## amorphous Si<sub>0.4</sub>Ti<sub>0.4</sub>P<sub>0.2</sub>O<sub>2.1</sub>
ML-r²SCAN results
remark: a learned potential made the glass
low-frequency dielectric constant: 8.2

## amorphous Sn<sub>0.58</sub>Ba<sub>0.29</sub>In<sub>0.13</sub>O<sub>1.645</sub>
ML-r²SCAN results
remark: a learned potential made the glass
low-frequency dielectric constant: 13.9

## amorphous Sn45Mo32Zn23 oxide
ML-r²SCAN results
remark: a learned potential made the glass
low-frequency dielectric constant: 14.2

## amorphous In<sub>0.55</sub>Zn<sub>0.35</sub>Ga<sub>0.1</sub>O<sub>1.33</sub>
ML-r²SCAN results
remark: a learned potential made the glass
low-frequency dielectric constant: 14.8